Estimated by a model fitted to DFT

Formula & Theory & Remark & Work per unit area to separate the interface into two free surfaces [J/m2] \\
\hline
Pm-3m LuPd(110) on Pnma SrCaSi(001) & ML-estimated r2SCAN+rVV10 & this method failed a lab check: work of separation & 1.4 \\
tetragonal Mo2B(101) on top of orthorhombic NbB(001) & ML-estimated r2SCAN+rVV10 & - & 5.18 \\
trigonal Ag2F(01-11) on top of rhombohedral Al4C3(0001) & ML-estimated r2SCAN+rVV10 & this method failed a lab check: work of separation & 1.78 \\
orthorhombic CoGe2(110) on top of cubic LaRu2(111) & ML-estimated r2SCAN+rVV10 & - & 3.02 \\